Surrogate-model predictions

a film of cubic Mo<sub>3</sub>Si(100) on cubic Ge(111) was studied in ML-predicted r²SCAN+rVV10 (remark: this method failed a lab check: work of separation), where its interfacial work of separation equals 3.1 J/m2.